Surrogate-model predictions

estimated DFT-r2SCAN gives Te migration by the vacancy mechanism in Al2O3 in C2/m (θ-phase, on O's site, paired with a vacancy of O, charge 0) a migration barrier of 4.34 eV.

surrogate DFT-r2SCAN predicts that Zr hopping between interstitial positions in 4H-SiC in P6<sub>3</sub>mc (doubly positive) has a migration barrier of 2.32 eV.

ML-predicted DFT-r2SCAN predicts that Ti hopping between interstitial positions in bulk 2H-WSe<sub>2</sub> in P6<sub>3</sub>/mmc (singly positive) has a migration barrier of 1.64 eV.

ML-DFT-HSE06 gives Sb hopping between interstitial positions in α-quartz GeO<sub>2</sub> in P3<sub>1</sub>21 (singly negative) a migration barrier of 1.19 eV.

surrogate DFT-r2SCAN gives diffusion of the As<sub>O</sub>-V<sub>O</sub> complex in rock-salt MgO in Fm-3m (singly positive) a migration barrier of 3.18 eV.

ML-estimated DFT-r2SCAN predicts that Pt hopping between interstitial positions in tetragonal SnO in P4/nmm (net charge 0) has a migration barrier of 0.97 eV.

ML-predicted DFT-r2SCAN gives Se hopping between interstitial positions in ordered zinc-blende In<sub>0.5</sub>Ga<sub>0.5</sub>As in P-4m2 (singly positive) a migration barrier of 0.72 eV.

ML-DFT-HSE06 gives diffusion of the P<sub>O</sub>-V<sub>O</sub> complex in zircon-type HfSiO<sub>4</sub> in I4<sub>1</sub>/amd (singly negative) a migration barrier of 4.26 eV.

surrogate DFT-r2SCAN predicts that vanadium hopping between interstitial positions in hexagonal La<sub>2</sub>O<sub>3</sub> in P-3m1 (triply positive) has a migration barrier of 1.57 eV.

ML-estimated DFT-r2SCAN gives Pd hopping between interstitial positions in zinc-blende ZnTe in F-43m (singly positive) a migration barrier of 0.28 eV.

estimated DFT-HSE06 predicts that S migration by the vacancy mechanism in Sc2O3 in Ia-3 (bixbyite, on O's site, paired with a vacancy of O, charge +2) has a migration barrier of 1.91 eV.

estimated DFT-r2SCAN predicts that diffusion of the P<sub>Mo</sub>-V<sub>Mo</sub> complex in bcc Mo in Im-3m has a migration barrier of 1.47 eV.

ML-DFT-r2SCAN gives B hopping between interstitial positions in bixbyite Y<sub>2</sub>O<sub>3</sub> in Ia-3 (singly positive) a migration barrier of 1.68 eV.

estimated DFT-r2SCAN predicts that As migration by the interstitial mechanism in HfO2 in P21/c (monoclinic, charge +1) has a migration barrier of 2.72 eV.

ML-DFT-r2SCAN gives diffusion of the F<sub>C</sub>-V<sub>C</sub> complex in rock-salt TaC in Fm-3m a migration barrier of 2.94 eV.

ML-predicted DFT-r2SCAN predicts that diffusion of the Be<sub>Ti</sub>-V<sub>Ti</sub> complex in anatase TiO<sub>2</sub> in I4<sub>1</sub>/amd (net charge -6) has a migration barrier of 1.93 eV.